Approximate values from a learned model for known or invented materials (not simulated directly).

We ran ML-r2SCAN+U on ZnCoGaO4 (Cm) and found that its electron band mass is 0.8 m_0.